Properties predicted by machine learning for materials that may not exist.

EuTi₃Zn₂Se₃O₁₅ (C2/c) by ML-r²SCAN+rVV10 → volume per atom 12.6 A^3/atom
CoFe₂S₄ (C2/m) by ML-r2SCAN → A^U 0.72
WVO₃ (P-31m) by ML-r²SCANh, of the electrons alone, at long wavelengths → birefringence Δn 0.367
junction between GaAs and InₓGa₁₋ₓSb (x = 0.4375) on InP(001) by ML-HSE06 with spin–orbit coupling → estimated bandgap of GaAs 0.62 eV
Ti₅MgIn₂ (I4/mmm) by ML-r2SCAN → CIELAB lightness 78.2
K₂TbSbS₄ (P2/m) by ML-r²SCAN+rVV10 → ΔE(VB1–VB2) 1.046 eV
Cs4AtCl3 (Cmmm) by ML-r²SCAN with spin–orbit coupling → SOC-induced valence-band spin splitting 0.00 meV
Cu₂Zn₃Ga (C2/m) by ML-r2SCAN → Im ε_inter at ħω = 2 eV 27.4
Cd₂GeTe₄ (I-42m) by ML-r²SCAN+rVV10 and r²SCAN → maximum squared thickness-shear coupling factor 0.9 %
InWO4 (P-3m1), (01-12) surface by ML-r²SCAN+U → ESS − EV (filled surface states) 0.418 eV
KMn₂TiF₁₁ (C2/m) by ML-r²SCAN+U → 12 component of the elastic stiffness tensor in Voigt notation 22 GPa
Ca₂Zn₅Sn₃ (P-4m2) by ML-r2SCAN → reflectance at 650 nm 57.0 %